Approximate values from a learned model for possibly hypothetical materials (not calculations)

Calculations on a neutral silicon vacancy (V_Si) in InSi6 in Cmmm (Si-rich limit) with ML-r²SCAN yield an E_f of 1.61 eV. With ML-r²SCAN, we obtain for a neutral silver vacancy (V_Ag) in GdAg2Au in Pmmn (Ag-rich limit) an E_f of 0.76 eV. Calculations on a neutral vanadium vacancy (Vac_V) in YMn7Al5V5 in P-421m (V-rich limit) with ML-r²SCAN yield an E_f of 1.82 eV. With ML-r²SCAN, we obtain for a neutral nitrogen vacancy (V_N) in KB4CN3 in C2/c (N-rich limit) an E_f of 7.18 eV. Calculations on a neutral silicon vacancy (Vac_Si) in V5Si3Sn in P63/mcm (Si-rich limit) with ML-r²SCAN yield an E_f of 2.86 eV. With ML-r²SCAN, we obtain for a neutral Pd vacancy in Ba2CaPd3O6 in Fmmm (Pd-rich) an E_f of 1.82 eV. Calculations on a neutral niobium vacancy (V_Nb) in NbAu8Al2 in C2/m (Nb-rich limit) with ML-r²SCAN yield an E_f of 0.64 eV. Calculations on a neutral oxygen vacancy (V_O) in Ac2Zr2O7 in P1 (O-rich limit) with ML-r²SCAN yield an E_f of 6.57 eV. With ML-r²SCAN, we obtain for a neutral O vacancy in CeFe15NiTeO30 in P42nm (O-rich) an E_f of 1.95 eV. With ML-r²SCAN, we obtain for a neutral carbon vacancy (V_C) in Hf5Mn5Mo6C15 in P1 (C-rich limit) an E_f of 0.16 eV. With ML-r²SCAN, we obtain for a neutral nitrogen vacancy (V_N) in Hf3CuN in Cmcm (N-rich limit) an E_f of 4.67 eV. Calculations on a neutral potassium vacancy (V_K) in K2Na2Sm4Nb2O13 in C2/c (K-rich limit) with ML-r²SCAN yield an E_f of 4.32 eV.